Estimates, from a fitted model

Each compound, then its ML-estimated linear coefficient of thermal expansion [ppm/K]
Yb2Cr, 22
CrAsS3, 13
La1.7Ho0.3NiIrO6, 9
Na0.98Fe0.4Co0.6O2 [R-3m], 10
Ti10Si6Pb, 10
Ga0.73Fe1.27O3, 8
BaFeSi2O6, 10
Zr3Ge [Pm-3n], 9
Fe3.36Ge0.64N0.95, 15
Sr0.93Ba0.07Al2Si2O8, 6.1
B6Sb, 5.1
GdO (gadolinium monoxide) [Fm-3m], 12
AsF5Na2Rb6, 32
Cu4.6Ni0.4B3ClO9, 10
Co3Br2Se4O10, 18
P0.1Y0.9, 11